Machine-learning estimates, not calculations

crystal; symmetry; system; theory; remark; result
monoclinic HfO2; P21/c; F in place of one O atom paired with substitutional I on the O sublattice; ML-HSE06; shallow levels aren't counted; CBM-referenced depth of ε(+2/0) 0.96 eV
HfZrO4; Pc; B on Hf's site next to interstitial K, an ordered alloy; surrogate HSE06; shallow levels aren't counted; 0/-2 thermodynamic level below the CBM 0.56 eV
SiGe, ordered as zinc blende (the real alloy is random); -; interstitial Be next to interstitial Cr; surrogate HSE06; shallow levels aren't counted; transition level below conduction band (+2/+1) 0.94 eV
wurtzite GaN; P63mc; Mn on Ga's site next to W on Ga's site; surrogate HSE06; shallow levels aren't counted; 0/-1 thermodynamic level below the CBM 0.03 eV
ZnTe; F-43m; nearest-neighbour configuration of La occupying one Zn site and Re occupying one Zn site; ML-HSE06; shallow levels aren't counted; +2/+1 level below the conduction band minimum 1.35 eV
hafnon, HfSiO4; -; complex of C in place of one O atom and a Hf vacancy; ML-predicted HSE06; shallow levels aren't counted; -3/-4 thermodynamic level below the CBM 2.35 eV
3C-SiC; -; Al on C's site next to B on C's site; estimated HSE06; shallow levels aren't counted; +2/+1 thermodynamic level below the CBM 1.97 eV